## non-crystalline GeTeS (atomic ratio Ge:Te:S = 5:88:7)
ML-r2SCAN+rVV10 results
remark: a learned potential made the glass
mass density: 5.51 g/cm³

## orthorhombic Ni₂TaTe₂ (Pnma), Ni–Ta antisite pair, charge: 0
ML-r2SCAN+rVV10 results
energy cost of swapping two nearby atoms: 2.84 eV

## orthorhombic C₅H₅CoN₄ (Pca2₁)
ML-r2SCAN+rVV10 results
effective mass (holes): 7.6 mₑ

## Zr₀.₉Er₀.₁O₁.₆₇N₀.₁₉/InAlAs₂ stack
ML-r2SCAN with hybrid band edges results
remark: a learned potential made the glass; this method failed a lab check; 4f levels left out
conduction band discontinuity (barrier for electrons): 1.17 eV

## triclinic SiC₂H₄F₄ (P1̄), neutral vacancy on the F sublattice, F-rich limit
ML-r²SCAN results
formation enthalpy: 5.43 eV

## Mn4SiO4(TeO3)Cl2 (P21/m)
ML-r2SCAN+U+rVV10 results
conduction-band effective mass: 7.1 mₑ

## triclinic Bi₆O₂₀SrV₄ (P1̄), vacancy on the O sublattice
ML-DD-RSH-CAM results
remark: further charges may be stable
E(+1/0) - E_VBM: 4.21 eV

## monoclinic dipotassium dodecafluorododecaborate (C2/c)
ML-r2SCAN and HSE06 results
static εr: 3.91

## AgAl3P2Se2 (P-4m2)
ML-r²SCAN results
effective mass (holes): 1.08 mₑ

## non-crystalline Zr–Y–O (23.9 at.% Zr, 11.3 at.% Y and 64.8 at.% O)
ML-r²SCAN results
remark: a learned potential made the glass
total dielectric constant (electronic + ionic): 22.4

## a-FeHfBP (atomic ratio Fe:Hf:B:P = 50:16:11:23)
ML-r²SCAN results
remark: a learned potential made the glass
mass density: 8.51 g/cm³

## TiGeTe₃ bilayer
ML-r2SCAN+rVV10 results
remark: this method failed a lab check
separation work: 0.318 J/m²